Values estimated by a neural network for materials that may not exist (not first-principles results):

[ML-DFT-r2SCAN] a-SiO₂/(Pa,Eu)Ox/a-HfO₂ (Pa:Eu = 75:25 in the interlayer) (remark: a learned potential made the glass; this method failed a lab check; the HfO2 is largely crystalline): Vt shift = -0.210 V
[ML-r²SCAN+rVV10 with HSE06 band edges] Rh (110)/single-layer GaS (remark: this method failed a lab check): n-type barrier height = 0.97 eV
[ML-r²SCAN+rVV10 with HSE06 band edges] BiAl2Se4 (space group P4/nnc), Br on Se's site (remark: further charges may be stable): (+/0) charge transition level above the VBM = 2.23 eV
[ML-r²SCAN+D3] amorphous Ge40Ga13Si40S7 (remark: a learned potential made the glass): form. energy = -0.27 eV per atom
[ML-r²SCAN+rVV10] CSn (space group F4̄3m): shear elastic modulus = 90 GPa
[ML-r²SCAN+rVV10] glassy Ta₀.₈₄Ba₀.₀₉Nb₀.₀₇O₂.₃₆₅ (remark: a learned potential made the glass): Young's modulus E = 83 GPa
[ML-DFT-r2SCAN] Bi₂MgS₄ (space group P3̄m1): predicted bandgap energy = 1.47 eV
[ML-r²SCAN+U] CaGd2Fe3ClO8 (space group P-1), at 300 K: lattice thermal conductivity κ_pure of isotopically pure material = 2.76 W m⁻¹ K⁻¹
[ML-DFT-r2SCAN] YZn on top of 6H-SiC (0001): interfacial energy σ = 1.42 J m⁻²
[ML-r²SCAN+U] CoO₃Zn (space group C2/c), T = 300 K: lattice thermal conductivity κ_pure of isotopically pure material = 11.0 W m⁻¹ K⁻¹
[ML-r²SCAN+rVV10] La2AuAlSe5 (space group P2/m): hole effective mass = 0.72 m₀
[ML-RPBE] CNSmTi(101̄7) surface (space group R3m): O adsorption energy (RPBE) = -1.28 eV
[ML-DFT-r2SCAN] Y4Sc4Si2Bi2IrC (space group Cmcm): bulk modulus K = 83 GPa
[ML-r²SCAN+U] FeO₆RhSr₃ (space group R3̄c), T = 300 K: lattice thermal conductivity κ_pure of isotopically pure material = 5.4 W m⁻¹ K⁻¹
[ML-r²SCAN+rVV10] glassy Ta₀.₈₆Ba₀.₁₄O₂.₂₉ (remark: a learned potential made the glass): energy of formation from the elements = -3.10 eV per atom
[ML-DFT-r2SCAN] glassy Pb₀.₇₇Mg₀.₁₆Zr₀.₀₇O₁.₀₇ (remark: a learned potential made the glass): low-frequency dielectric constant = 18.9
[ML-DFT-HSE06] MgZn2P2 (space group P-3m1), (10-12) surface, from the bulk band edges: IP = 4.71 eV
[ML-r²SCAN+rVV10] Na₅S₅U (space group C2/m): me* = 8.2 m₀
[ML-r²SCAN+rVV10] Zn4GePt6Se4S8 (space group C2/c), (100) surface: surface energy γ = 0.81 J m⁻²
[ML-DFT-r2SCAN] Al₂Pd₅Y₄ (space group P2/m): heat of formation = -0.84 eV per atom
[ML-DFT-r2SCAN] O₆P₂Pb(112̄) surface (space group P2₁/c): IP = 7.57 eV
[ML-r²SCAN+rVV10 with HSE06 band edges] Ru(0001) on Mg2SiO4(100) (olivine structure): n-type barrier height = 3.43 eV
[ML-DFT-r2SCAN] Al₄B₄LiMg (space group P3̄m1): electron-phonon resistivity at 300 K = 11.0 micro-ohm cm
[ML-DFT-HSE06] CaF₂ (space group Fm3̄m), vanadium on the Ca site (remark: further charges may be stable): (+/0) charge transition level above the VBM = 5.83 eV
[ML-r²SCAN on a learned potential's paths] Sr3GeO (space group Pm-3m), O migration by the interstitial mechanism, charge: -2, path: the easiest: diffusion barrier = 0.43 eV
[ML-r²SCAN+rVV10] glassy Y₀.₅₂Hf₀.₂₈Zr₀.₁₄Si₀.₀₆O₁.₇₄ (remark: a learned potential made the glass): mass density = 6.33 g/cc
[ML-r²SCAN with HSE06 band edges] Pb on top of N-terminated diamond (110) (remark: this method failed a lab check): n-type barrier height = 2.18 eV
[ML-DFT-HSE06] Mn₂O₆ScW (space group P1): ε_inf = 4.92
[ML-r²SCAN+rVV10] Ca₃Cs₂F₈ (space group C2/m): hole effective mass = 13.0 m₀
[ML-DFT-r2SCAN] Ca₃Ag/Al₂O₃, with 4.5 O/nm² at the interface (remark: a learned potential made the glass): rigid work of separation = 2.59 J m⁻²
[ML-DFT-r2SCAN] AgGaS₂ (space group I4̄2d), Ag/Ga site exchange, charge: 0: defect formation energy E_form of a closely spaced antisite pair = 1.80 eV
[ML-DFT-r2SCAN] GaN₂Y (space group Pmc2₁): mean linear CTE at room temperature = 5.4 ×10⁻⁶ K⁻¹